| formula | symmetry | system | method | tensile surface stress averaged over directions [N/m] |
|---|---|---|---|---|
| CaPd2 | Fd-3m, cubic | (100)-oriented surface | ML-r²SCAN | 1.2 |
| LiGaH4 | Cmcm, orthorhombic | (010)-oriented surface | ML-r²SCAN | 0.2 |
| BaZrO3 | C2/m, monoclinic | (100)-oriented surface | ML-r²SCAN | 0.6 |
| YAgPd | P-62m | (10-10) surface | ML-r²SCAN | 0.8 |
| KZr2H2F11 | P-1, triclinic | (01-1)-oriented surface | ML-r²SCAN | 0.2 |
| Co3CrO6 | R-3, rhombohedral | (0001)-oriented surface | ML-r²SCAN | -1.2 |
| BaPbTi2O6 | P6_3/mmc, hexagonal | (10-11)-oriented surface | ML-r2SCAN+U | 0.3 |
| Ta3AlN | Cmcm, orthorhombic | (130)-oriented surface | ML-r²SCAN | 3.2 |
| KTbZnPd2 | P-31m, trigonal | (10-10)-oriented surface | ML-r²SCAN | 0.5 |
| Ge3In7 | Im-3m, cubic | (111)-oriented surface | ML-r²SCAN | 0.7 |
| Ca5Mo3 | I4/mcm | (001) surface | ML-r²SCAN | 0.4 |
| Sr2InGa2 | C2/m, monoclinic | (20-1)-oriented surface | ML-r²SCAN | 0.6 |
| TiRu | Pm-3m | (310) surface | ML-r²SCAN | 2.5 |
| EuRh2P2 | I4/mmm, tetragonal | (103)-oriented surface | ML-r²SCAN | 0.6 |
| Nd2AlGe6 | C2/m, monoclinic | (110)-oriented surface | ML-r²SCAN | 1.2 |
| LaSb3O9 | P2_1/m, monoclinic | (010)-oriented surface | ML-r²SCAN | 0.5 |
| MgPdIn | Pnma, orthorhombic | (001)-oriented surface | ML-r²SCAN | 0.9 |
| BaCo2As2 | I4/mmm, tetragonal | (101)-oriented surface | ML-r²SCAN | 0.3 |
| NiTe2 | P-3m1, trigonal | (01-13)-oriented surface | ML-r2SCAN+rVV10 | 0.9 |
| Ca3BeO4 | Pmmm | (102) surface | ML-r²SCAN | 1.0 |
| SmRu2Al2Re | P4/mmm | (101) surface | ML-r²SCAN | 1.8 |
| ordered Cd0.5Zn0.5Te | I-42d, tetragonal | (100)-oriented surface | ML-r2SCAN+rVV10 | 0.2 |
| Si | Pm-3n, cubic | (111)-oriented surface | ML-r²SCAN | 0.4 |
| Li4ZrO3(O2) | C2/m, monoclinic | (100)-oriented surface | ML-r²SCAN | 1.1 |
| Zr6Ga5W9 | C2/m, monoclinic | (010)-oriented surface | ML-r²SCAN | 2.4 |
| La5Ru2Ga | I4/mcm, tetragonal | (001)-oriented surface | ML-r²SCAN | 0.4 |
| Ni5Si2B | I4/mcm, tetragonal | (101)-oriented surface | ML-r²SCAN | 2.8 |
| V6NbGa | Pm-3 | (110) surface | ML-r²SCAN | 1.6 |
| Ni3Se4O10Cl2 | C2/m | (241) surface | ML-r2SCAN+U | 0.3 |
| BaNi9Sn4 | I4/mcm, tetragonal | (001)-oriented surface | ML-r²SCAN | 1.4 |
| BaNiRuAs2 | R-3m, rhombohedral | (01-12)-oriented surface | ML-r²SCAN | 0.8 |
| Ca2La3In9Pt2 | Pmma | (001) surface | ML-r²SCAN | 0.7 |